Nd$_3$Y$_2$Ge$_3$ (P6$_3$/mcm, no. 193) by ML-r2SCAN meta-GGA → E$_{form}$ -0.85 eV per atom
C$_{24}$H$_{16}$HgMn$_2$Se$_4$S$_6$Sb$_2$ (P$\bar{1}$, no. 2) by ML-r2SCAN+rVV10 → modulus of rigidity (G) 7.8 GPa
Li$_4$AgCl$_5$ (P3m1, no. 156) by ML-HSE06 hybrid DFT → estimated band-gap energy 3.84 eV
SnBiAsTe (Fm$\bar{3}$m, no. 225) by ML-r2SCAN meta-GGA → E$_{form}$ -0.06 eV per atom
HfRh$_3$/H-terminated diamond(111) by ML-r2SCAN with HSE06 band edges (remark: this method failed a lab check) → n-SBH 4.44 eV
GaAs (P63/mmc), (10-10) surface by ML-r2SCAN meta-GGA → work function 4.92 eV
Sr$_3$Pu$_2$O$_7$ (I4/mmm, no. 139) by ML-r2SCAN meta-GGA → electronic dielectric constant 4.31
In$_{0.5}$Al$_{0.1875}$Ga$_{0.3125}$As/Al$_{0.25}$Ga$_{0.75}$As$_{0.125}$Sb$_{0.875}$ grown on InP(001) by ML-HSE06+SOC (remark: this method failed a lab check) → CBM of Al$_{0.25}$Ga$_{0.75}$As$_{0.125}$Sb$_{0.875}$ relative to In$_{0.5}$Al$_{0.1875}$Ga$_{0.3125}$As 0.76 eV